Estimates, from a fitted model

For each compound: ML-estimated lattice component of the thermal conductivity [W/(m K)]; ML-estimated modulus of elasticity [GPa]; ML-estimated shear modulus [GPa]
CuSb<sub>2</sub>, 2.35, 85, 32
Gd<sub>3</sub>Ta, 3.50, 68, 27
Fe2.33Ni0.67P, 5.0, 183, 66
orthorhombic Ga<sub>0.13</sub>Ge<sub>0.87</sub>Au<sub>2</sub>Se<sub>3</sub> (space group Imm2), 0.460, 33.8, 13
rhombohedral AlBiSe<sub>3</sub> (space group R-3), 1.03, 41.4, 16
RuGa<sub>0.2</sub>Si<sub>2</sub>Te<sub>0.8</sub>, 4.82, 159, 64
YbSi<sub>2</sub>Sb<sub>2</sub>, 4.24, 83, 33
K0.8648Li0.0552Pd4Sb12.04, 1.27, 71, 26
TiInRu2, 9.0, 241, 90
Rb<sub>6</sub>As<sub>5</sub>Sn<sub>3</sub>, 0.83, 23.2, 9
CsPd<sub>0.8</sub>Fe<sub>1.2</sub>Sb<sub>2</sub>, 1.49, 48.3, 19
BaAlZn, 2.07, 44.9, 18
HoSbPd, 5.3, 119, 46
Ca<sub>2</sub>ZnSb<sub>2</sub>, 1.38, 61, 25
CaTa<sub>2</sub>Cd<sub>2</sub>, 5.2, 111, 44
Pb<sub>0.97</sub>Cr<sub>0.03</sub>Se, 1.55, 66, 26
Sm<sub>0.8</sub>Ho<sub>0.2</sub>Zn<sub>0.6</sub>Sb<sub>2</sub>, 1.45, 84, 33
RuSi0.11P2Te0.89 (space group Im-3), 5.5, 165, 65
NaSiAu, 2.12, 68, 26
Cu0.01Nd0.3La1.7Se3, 1.31, 78, 31
SiSbTe2.7Se0.3, 0.77, 36.9, 15
Ca3EuGe4Au4, 1.53, 80, 31
RuGe<sub>0.05</sub>Sb<sub>2</sub>Te<sub>0.95</sub>, 1.56, 102, 40
TiNiPt, 5.3, 221, 80